Surrogate-model predictions

compound & theory & remark & ideal work of separation [J m⁻²] \\
\hline
C (100) (Fd$\bar{3}$m) with a Gd$_2$BiO$_2$ (001) (I4/mmm) overlayer & ML-r2SCAN+rVV10 & this method failed a lab check: work of separation & 3.8 \\
InSb (110) (F$\bar{4}$3m) with an YB$_2$ (11$\bar{2}$0) (P6/mmm) overlayer & ML-r2SCAN+rVV10 & this method failed a lab check: work of separation & 1.5 \\
TiO$_2$ (101) (I4$_1$/amd) with a LaH$_2$ (111) (Fm$\bar{3}$m) overlayer & ML-r2SCAN+rVV10 & this method failed a lab check: work of separation & 2.1 \\
Ti$_2$O (01$\bar{1}$1) (P$\bar{3}$m1) with a PdCoO$_2$ (01$\bar{1}$2) (R$\bar{3}$m) overlayer & ML-r2SCAN+rVV10 & - & 3.5 \\
NaInS$_2$ (10$\bar{1}$1) (R$\bar{3}$m) with an Ir (110) (Fm$\bar{3}$m) overlayer & ML-r2SCAN+rVV10 & this method failed a lab check: work of separation & 1.8 \\
Nb$_2$Se$_9$ (010) (P$\bar{1}$) with a BaTiO$_3$ (010) (Amm2) overlayer & ML-r2SCAN+rVV10 & - & 0.7 \\
Ga (111) (Cmce) with a ZrSi$_2$ (021) (Cmcm) overlayer & ML-r2SCAN+rVV10 & - & 1.8 \\
MgSe (100) (Fm$\bar{3}$m) with a Co$_2$FeAl (110) (Fm$\bar{3}$m) overlayer & ML-r2SCAN+rVV10 & this method failed a lab check: work of separation & 1 \\
P6322 Ni3N(11-21) on Pnnm CuSe2(010) & ML-r2SCAN+rVV10 & - & 1.9 \\
MgPd (100) (Pm$\bar{3}$m) with a Cu (110) (Fm$\bar{3}$m) overlayer & ML-r2SCAN+rVV10 & - & 3 \\
ErNiSb (110) (F$\bar{4}$3m) with a BaBiO$_3$ (10$\bar{1}$) (C2/m) overlayer & ML-r2SCAN+rVV10 & - & 2.9 \\
Nb$_5$N$_6$ (0001) (P6$_3$/mcm) with a LaRh$_2$ (111) (Fd$\bar{3}$m) overlayer & ML-r2SCAN+rVV10 & - & 3.5 \\